Estimates, from a fitted model

# ML-estimated volume per atom [Å³]; ML-estimated linear thermal expansion coefficient [ppm/K]; ML-estimated Debye temperature Θ_D [kelvins]
Sn3GaSe4Cl: 27.1 15.7 180
Li2FAu: 12.03 30.6 290
trigonal Ti6Tl5CuSe27 (P31c): 25.3 15.7 170
LaFe4Co3O12: 10.17 8.9 550
K4Te5O17: 15.30 14.9 340
B5C3Cl8: 20.8 26.8 200
AgSe8Mo6: 20.4 14.2 200
Na0.95K0.05ScSe2O6: 14.54 21.5 340
TmSbRu: 20.7 10.5 270
BS2N2Cl: 18.25 30.0 230
RbGaTe2O8: 14.71 10.6 340
BaAs2F12: 14.84 22.9 210
BaP2H2O6: 13.18 19.8 310
Li3NiSb2: 17.45 22.5 290
H7SeBr3C3O: 14.62 33.0 180
Na2CoC4N4: 16.53 22.0 270